Estimates, from a fitted model

For each compound: ML-estimated average volume per atom [Å³ per atom]; ML-estimated formation enthalpy [eV per atom]; ML-estimated thermal conductivity [W/(cm K)]; ML-estimated Debye θ [kelvin]; ML-estimated highest phonon frequency [cm⁻¹]
LaFe0.06Ni4.94 [P6/mmm], 14.36 -0.25 0.30 355 285
ZnBr2O6, 14.84 -0.36 0.017 244 880
Fe6Mo4N2O15, 13.27 -1.6 0.024 364 990
potassium calcium aluminum chloride (KCaAl2Cl9), 28.2 -2.2 0.0079 198 481
BaH6F4O7, 10.94 -1.1 0.011 263 2879
KCu2ICl2, 26.3 -1.1 0.0038 162 256
Si4Ga7Sm3, 19.23 -0.50 0.20 314 335
YAl3C3, 12.47 -0.50 0.12 752 784
Sb2PdS4, 23.0 -0.35 0.020 188 356
AlH9C3, 10.14 -0.14 0.038 328 3306
magnesium tantalum nitride (Mg2TaN3) [C2/c], 11.32 -1.3 0.050 495 780
Lu5.94Yb0.06FeSb2 [P-62m], 25.0 -0.64 0.028 208 180
gallium chloride (Ga2Cl3), 27.6 -1.2 0.014 159 383
Nb2Te2O9, 14.28 -2.1 0.018 340 916
Rb5AsP4Sb12, 34.8 -0.25 0.0075 159 368
CoH8Mo2I2N4O2, 13.71 -0.61 0.024 246 2828
C1.92N0.08H3 [P-1], 8.35 -0.06 0.035 323 3328
ReAl, 14.08 -0.34 0.44 457 340
CuC2O4Ag7H2, 13.67 -0.24 0.0072 177 1784
LuMgB5O10, 8.93 -3.0 0.076 718 1326
MnBSi, 9.90 -0.33 0.14 769 703
LiMnTiClS4, 19.91 -1.3 0.016 302 446
CaBa2H6P4S16, 21.0 -0.8 0.011 241 1475
Nd3Cr2P4O20, 13.31 -2.8 0.025 397 1238